Machine-learning estimates, not calculations

| formula | functional | work of separation [J m⁻²] |
|---|---|---|
| Cu (100) grown on PdTe2 (0001) | ML-predicted r2SCAN+rVV10 | 1.8 |
| Ca2Nb2O7 (110) grown on GaSb (110) | ML-predicted r2SCAN+rVV10 | 0.4 |